Formula; Symmetry; System; Theory; Result
tetragonal ordered Zn0.5Cd0.5Se2B2N2; No. 82; -; ML-r2SCAN + spin-orbit coupling; valence spin splitting 7.1 meV
monoclinic intermetallic Mn2PtAg4; No. 12; -; ML-r2SCAN meta-GGA; rms Fermi velocity 6.6 ×10⁵ m/s
HfV6Cl14F2; C2/m; at 300 K; ML-r2SCAN+U; frequency below which heat is carried (90%) 91 cm-1
cubic (NF4)2PtCl6; No. 225; -; ML-r2SCAN meta-GGA; r2SCAN gap without the coupling 1.7 eV